However they are worded, all statements below give machine-learned estimates of the named method's results, not calculations or measurements. Some random noise has been added.

For a film of NiAl (110) on B-ended ZrB₂ (0001) with Al at a coverage of 0.56 ML at the interface (remark: not checked against measurements), surrogate DFT-r2SCAN gives the relaxed interfacial work of separation as about 3.1 J/m².
Within surrogate r²SCAN+rVV10, the work of separation (relaxed separated slabs minus the joined interface, per unit area, with the impurity on its preferred side) for the Ag (111)/MoB (110) junction incorporating 1.3e15 atoms/cm² of Cl (remark: this method has passed no lab check, and failed one on pairs that react) comes to 1.5 J/m².
With the surrogate DFT-r2SCAN functional, the film-substrate work of separation (including relaxation, with the impurity remaining on the surface where it is more stable) for a layer of Ru (0001) on a substrate of LiTaO₃ (101̄0) with H at 0.12 monolayer coverage sandwiched between them (remark: not checked against measurements) works out to 0.53 J/m².
For the relaxed film-substrate work of separation for Au (001) on rutile-structured GeO₂ (100) with C at a dose of 2.6e14 cm^-2 between them (remark: not checked against measurements), the surrogate DFT-r2SCAN value is 0.2 J/m².
